These calculated values have been blurred a little, so none is exact

crystal  space group  case  functional  remark  result
4H-SiC  -  Al-B pair (Al_Si–B_C)  approximate HSE06 hybrid DFT  -  (0/−) CTL above the VBM 1.73 eV
2H-MoS2  P63/mmc  Ti-vacancy pair (Ti_Mo–V_S)  approximate HSE06 hybrid DFT  -  (−/2−) CTL above the VBM 0.92 eV
monoclinic HfZrO4  Pc  Ga-Sc pair (Ga_Hf–Sc_Hf), chemically ordered alloy  approximate HSE06 hybrid DFT  the host may rearrange around Ga_Hf–Sc_Hf(0)  (0/2−) CTL above the VBM 1.42 eV
monoclinic HfO2  -  Ba-vacancy pair (Ba_Hf–V_O)  approximate HSE06 hybrid DFT  -  (−/2−) CTL above the VBM 5.65 eV
beta-Ga2O3  C2/m  C on O's site next to Zr on Ga's site  approximate HSE06 hybrid DFT  C_O–Zr_Ga(+4) has rearranged away from the named sites; C_O–Zr_Ga(+4) may not be converged  (4+/+) CTL above the VBM 1.68 eV